Q: What does ML-r2SCAN shifted to the HSE06 gap give for HfMgGe16PdO36 [P21]?
A: The refractive index at 589 nm is 1.80.